| crystal | functional | remark | Young's modulus [GPa] |
|---|---|---|---|
| amorphous Si68B32 at 1.986 g/cm³ | ML-r²SCAN+rVV10 | a learned potential made the glass | 101 |
| amorphous W47Ti42Ta11 | ML-r²SCAN | a learned potential made the glass; the modulus is about 15% above a fully relaxed glass's | 136 |
| amorphous Zr77Ga23 oxide | ML-r²SCAN+rVV10 | a learned potential made the glass | 135 |
| amorphous Ti15Se70S15 | ML-r²SCAN+rVV10 | a learned potential made the glass | 17.0 |